pyrochlore Ir2Cd2O7(111) surface / ML-RPBE / adsorption energy of H by RPBE: -1.7 eV
PdSi2(101) surface (#58) / ML-DFT (r2SCAN) / adsorption energy of CO by r2SCAN: -0.9 eV